Estimates for ideal, clean interfaces

| Formula | Method | Remark | Work of separation [J/m²] |
|---|---|---|---|
| BaZrN2 (001)/BaO2 (001) interface | ML-predicted r2SCAN+rVV10 | - | 0.8 |
| CoB (001)/NiS (10-11) interface | ML-predicted r2SCAN+rVV10 | - | 3.1 |
| Pm-3m SrHg(100) on Pmn21 Te2SO7(010) | ML-predicted r2SCAN+rVV10 | this method failed a lab check: work of separation | 1.3 |
| Sr (111)/diamond-type C (111) interface | ML-predicted r2SCAN+rVV10 | this method failed its lab check | 1.4 |
| CoSn2 (100)/Nb3B4 (001) interface | ML-predicted r2SCAN+rVV10 | - | 2.9 |
| TiAl3 (112)/ZrSi2 (010) interface | ML-predicted r2SCAN+rVV10 | - | 3.6 |
| hexagonal NbN (10-10)/MgSb2O6 (001) interface | ML-predicted r2SCAN+rVV10 | this method failed a lab check: work of separation | 2 |
| Fd-3m ZrMo2(100) on F-43m InAs(100) | ML-predicted r2SCAN+rVV10 | this method failed a lab check: work of separation | 3.1 |
| Pt3Sn (111)/SrF2 (111) interface | ML-predicted r2SCAN+rVV10 | this method failed a lab check: a work of adhesion's change between two substrates | 0.5 |
| Hf3AlN (010)/Ca2SnO4 (010) interface | ML-predicted r2SCAN+rVV10 | this method failed a lab check: work of separation | 4.4 |
| Hf2Te (001)/AgScSe2 (10-14) interface | ML-predicted r2SCAN+rVV10 | this method failed a lab check: work of separation | 1 |
| Ni (111)/Mo-terminated MoB2 (0001) interface | ML-predicted r2SCAN+rVV10 | this method has passed no lab check, and failed one on pairs that react | 4.8 |
| GeS (100)/InAs (110) interface | ML-predicted r2SCAN+rVV10 | - | 0.3 |
| CoSn (0001)/cubic BN (111)B interface | ML-predicted r2SCAN+rVV10 | this method failed a lab check: work of separation | 3.3 |
| Fe2B (001)/TiC (100) interface | ML-predicted r2SCAN+rVV10 | - | 4.2 |
| Mg (0001)/V-terminated V3Si (111) interface | ML-predicted r2SCAN+rVV10 | this method has passed no lab check, and failed one on pairs that react | 2.3 |
| Fm-3m ThN(100) on R-3 BaSnF6(10-10) | ML-predicted r2SCAN+rVV10 | this method failed a lab check: work of separation | 2.5 |
| Cs (110)/AlSb (110) interface | ML-predicted r2SCAN+rVV10 | this method failed a lab check: work of separation | 0.7 |
| Pd (111)/Si-terminated V3Si (111) interface | ML-predicted r2SCAN+rVV10 | this method has passed no lab check, and failed one on pairs that react | 4.5 |
| LaGaO3 (110)/LaRhO3 (110) interface | ML-predicted r2SCAN+rVV10 | - | 2 |
| Hf3Si2 (100)/LaMg (110) interface | ML-predicted r2SCAN+rVV10 | - | 2.5 |
| TiSi2 (010) (Fddd)/HfB2 (10-11) interface | ML-predicted r2SCAN+rVV10 | - | 3.4 |
| CuAu (101)/ZrSiO4 (110) interface | ML-predicted r2SCAN+rVV10 | this method failed a lab check: work of separation | 0.9 |
| YNi2 (110)/In (001) interface | ML-predicted r2SCAN+rVV10 | - | 2.6 |
| Re (0001)/CoSi (001) interface | ML-predicted r2SCAN+rVV10 | this method has passed no lab check, and failed one on pairs that react | 4.3 |
| Zn (0001)/YbPd (111) interface | ML-predicted r2SCAN+rVV10 | - | 2.4 |
| CoGe (100)/GaPO4 (10-10) interface | ML-predicted r2SCAN+rVV10 | this method failed a lab check: work of separation | 0.9 |
| CoPt (001)/Ta2GaC (0001) interface | ML-predicted r2SCAN+rVV10 | - | 6 |
| CsICl2 (01-12)/TiS3 (001) interface | ML-predicted r2SCAN+rVV10 | - | 0.2 |
| TiAl3 (112)/Ta (110) interface | ML-predicted r2SCAN+rVV10 | - | 4 |
| CaMg2Sb2 (0001)/PtO2 (100) interface | ML-predicted r2SCAN+rVV10 | - | 2.6 |
| Co2FeAl (100)/TiIr3 (100) interface | ML-predicted r2SCAN+rVV10 | - | 6.2 |